| Compound | Space group | System | Theory | Remark | Result |
|---|---|---|---|---|---|
| Ca2NiCoSi4O12 | C2, #5 | - | ML-r2SCAN+U | - | elastic stiffness C33 256 GPa |
| TiSi (210) (Pnma)/RbCl (110) (Fm-3m) interface | - | - | ML-r2SCAN+rVV10 with HSE06 band edges | this method failed a lab check | Schottky barrier Φp 4.38 eV |
| K2UO2(P2O7) | Pna21, #33 | - | ML-r2SCAN + SOC | - | band gap Eg including spin-orbit coupling (r2SCAN) 2.30 eV |
| CsMg7Zn6Te7S7 | R3, #146 | - | ML-r²SCAN | - | atomic volume 27.8 Å³/atom |
| C16H18O3 | P21, #4 | - | ML-r2SCAN+rVV10 | - | energy of cohesion 4.89 eV per atom |
| Ac15Y5As16P4 | P1 | - | ML-r2SCAN+rVV10 | - | predicted band gap including spin-orbit coupling 0.26 eV |
| TiBe2Al6O13 | P-62m, #189 | - | ML-r2SCAN + SOC | - | spin-splitting parameter α of the conduction band 0.0000 eV Å |
| HfTi5S5 | C2/m, #12 | neutral titanium vacancy, Ti-rich | ML-r²SCAN | - | total magnetic moment change ΔM 0.01 μ_B |